| formula | symmetry | method | average volume per atom [Å3/atom] |
|---|---|---|---|
| Ge1 H3 Ni6 | Pmma | ML-r2SCAN meta-GGA | 8.72 |
| K2Cu(NO3)4 | P21/c | ML-r2SCAN meta-GGA | 13.8 |
| O16 Pt1 Sn15 | Im-3m | ML-r2SCAN+rVV10 | 17.0 |
| B1 cerium antimonide | - | ML-r2SCAN+rVV10 | 33.6 |